Machine-learning estimates, not calculations

Q: What does estimated HSE06 give for Lu on Sn's site next to Na on Sn's site in α-SnO (P4/nmm)?
A: The fixed-charge binding energy for Lu_Sn(-1) + Na_Sn(-1) + h⁺ → Lu_Sn–Na_Sn(-1) is 0.08 eV.

Task: estimate the ML-predicted r2SCAN result for the -1 state of substitutional P on the O sublattice diffusing with a O vacancy in HfO2 (polar orthorhombic).
Answer: migration barrier 2.78 eV

Task: estimate the ML-HSE06 result for a complex of titanium replacing a gallium atom and substitutional tungsten on the gallium sublattice in zinc-blende GaAs (F-43m) (remark: shallow levels aren't counted).
Answer: thermodynamic charge transition level (+1/0) from the valence band 0.89 eV

Q: What does ML-r2SCAN give for the Ti_Zn–V_Zn complex carrying total charge -2 in ZnSe (zinc-blende)?
A: The kinetic barrier to long-range diffusion is 1.55 eV.

Q: What does surrogate HSE06 give for a nearest-neighbor pair of a Sn_Al substitution and In at an Al site in α-Al2O3 (R-3c) (remark: shallow levels aren't counted)?
A: The +1/-1 level, VBM-referenced is 5.72 eV.

Task: estimate the estimated r2SCAN result for vacancy-mediated Ca_Ta (V_Ta partner) in Ta (Im-3m) (bcc).
Answer: migration energy 1.04 eV

Task: estimate the ML-predicted HSE06 result for the F interstitial immediately neighbouring an extra Ni atom between lattice sites in α-GaN (remark: shallow levels aren't counted).
Answer: transition level above valence band (+1/0) 1.3 eV

Task: estimate the ML-HSE06 result for the Li_Ga-N_i complex in monoclinic Ga2O3 (remark: shallow levels aren't counted).
Answer: transition level for +2/+1 relative to the VBM 0.85 eV